Surrogate-model predictions for real and hypothetical materials (not first-principles results):

## AlAs/In0.1875Al0.8125As0.625P0.375 heterojunction (substrate: ZnS0.8125Te0.1875(001))
ML-HSE06 + SOC results
remark: this method failed a lab check
valence-band offset (first layer minus the second layer): 0.03 eV

## In0.8125Ga0.1875As0.875Sb0.125/MgS heterojunction (substrate: InP(001))
ML-HSE06 + SOC results
remark: this method failed a lab check
valence-band offset (first layer minus the second layer): 2.42 eV

## In0.0625Al0.875Ga0.0625N/In0.125Al0.75Ga0.125N heterojunction (substrate: Al0.5Ga0.5N(0001))
ML-HSE06 + SOC results
remark: this method failed a lab check
valence-band offset (first layer minus the second layer): -0.22 eV

## GaSb/In0.125Al0.6875Ga0.1875As on GaAs(001)
ML-HSE06 + SOC results
remark: this method failed a lab check
valence-band offset (first layer minus the second layer): 1.50 eV

## Si/Si0.59375Ge0.40625 on Si0.875Sn0.125(001)
ML-HSE06 + SOC results
remark: this method failed a lab check
valence-band offset (first layer minus the second layer): -0.20 eV

## AlP0.75As0.25/Al0.625In0.375P heterojunction (substrate: GaP(001))
ML-HSE06 + SOC results
remark: this method failed a lab check
valence-band offset (first layer minus the second layer): -0.16 eV

## Ga0.5In0.5As/AlAs heterojunction (substrate: GaAs(110))
ML-HSE06 + SOC results
remark: this method failed a lab check
valence-band offset (first layer minus the second layer): 0.79 eV

## In0.1875Al0.625Ga0.1875N/Ga0.375Al0.625N heterojunction (substrate: AlN(10−10))
ML-HSE06 + SOC results
remark: this method failed a lab check
valence-band offset (first layer minus the second layer): 0.30 eV

## Cd0.125Mg0.875Te/Cd0.4375Mg0.5625Te on CdTe(001)
ML-HSE06 + SOC results
remark: this method failed a lab check
valence-band offset (first layer minus the second layer): -0.20 eV

## MgSe/Ga0.125Al0.875As heterojunction (substrate: GaSb(110))
ML-HSE06 + SOC results
remark: this method failed a lab check
valence-band offset (first layer minus the second layer): -1.71 eV

## Ga0.8125In0.1875As/AlSb0.1875P0.8125 heterojunction (substrate: GaAs(001))
ML-HSE06 + SOC results
remark: this method failed a lab check
valence-band offset (first layer minus the second layer): 0.53 eV

## In0.375Ga0.625As0.5625Sb0.4375/CdSe0.4375S0.5625 heterojunction (substrate: In0.5625Ga0.4375Sb(001))
ML-HSE06 + SOC results
remark: this method failed a lab check
valence-band offset (first layer minus the second layer): 1.23 eV

## Al0.3125In0.6875As/In0.1875Al0.8125As0.8125Sb0.1875 heterojunction (substrate: InP(001))
ML-HSE06 + SOC results
remark: this method failed a lab check
valence-band offset (first layer minus the second layer): 0.06 eV

## InAs/In0.0625Al0.9375P0.125Sb0.875 heterojunction (substrate: Al0.4375Ga0.5625As0.25Sb0.75(001))
ML-HSE06 + SOC results
remark: this method failed a lab check
valence-band offset (first layer minus the second layer): -0.21 eV

## AlP0.375Sb0.625/In0.25Al0.75As on GaAs(001)
ML-HSE06 + SOC results
remark: this method failed a lab check
valence-band offset (first layer minus the second layer): 0.62 eV

## GaAs0.5Sb0.5/In0.125Ga0.875As0.875P0.125 on GaAs(001)
ML-HSE06 + SOC results
remark: this method failed a lab check
valence-band offset (first layer minus the second layer): 0.66 eV